Estimated by a model fitted to DFT

- rhombohedral Ba₂NF(01-12) with a hexagonal GaS(0001) overlayer: surrogate r2SCAN+rVV10 work of separation 0.4 J/m²
- Re(0001) deposited on OsO₂(110) (rutile type): surrogate r2SCAN+rVV10 (remark: this method has passed no lab check, and failed one on pairs that react) work of separation 2.9 J/m²
- Pm-3m ScPt3(100) on I4/mmm NbGa3(112): surrogate r2SCAN+rVV10 work of separation 3.9 J/m²
- P4/mbm YB4(100) on Pnnm Ti2Se(010): surrogate r2SCAN+rVV10 work of separation 2.3 J/m²
- cubic Cu₃NbS₄(110) with an orthorhombic Hf₃AlN(010) overlayer: surrogate r2SCAN+rVV10 (remark: this method failed a lab check: work of separation) work of separation 3.1 J/m²
- tetragonal SrWO₄(112) with a cubic Nb₃Ge(110) overlayer: surrogate r2SCAN+rVV10 (remark: this method failed a lab check: work of separation) work of separation 1.6 J/m²
- Sn(100) on ZnO(11−20) (wurtzite structure): surrogate r2SCAN+rVV10 (remark: this method failed a lab check: a work of adhesion's change between two substrates) work of separation 0.9 J/m²
- I41/amd Sn(110) on Pnma NiSi(111): surrogate r2SCAN+rVV10 work of separation 2.2 J/m²
- hexagonal Tc(10-11) with a tetragonal Nb₃B₂(100) overlayer: surrogate r2SCAN+rVV10 work of separation 5.4 J/m²
- orthorhombic Ca₂Ge(100) with a rhombohedral Ga₂O₃(10-11) overlayer: surrogate r2SCAN+rVV10 work of separation 2.4 J/m²
- trigonal Ti₃O(0001) with a body-centered cubic Ta(111) overlayer: surrogate r2SCAN+rVV10 work of separation 4.4 J/m²
- cubic SrTiO₃(100) with a cubic ThN(100) overlayer: surrogate r2SCAN+rVV10 (remark: this method failed a lab check: work of separation) work of separation 2.2 J/m²
- P-3m1 Nd2O2Se(0001) on I4/mmm Ca4As2O(101): surrogate r2SCAN+rVV10 work of separation 0.8 J/m²
- Zr(0001) deposited on TaN(001) (rock salt structure): surrogate r2SCAN+rVV10 (remark: this method has passed no lab check, and failed one on pairs that react) work of separation 3.3 J/m²
- cubic LaNi₂(110) with a face-centered cubic Pt(111) overlayer: surrogate r2SCAN+rVV10 work of separation 4.2 J/m²
- orthorhombic PdP₂O₆(010) with a cubic NaBr(100) overlayer: surrogate r2SCAN+rVV10 work of separation 0.3 J/m²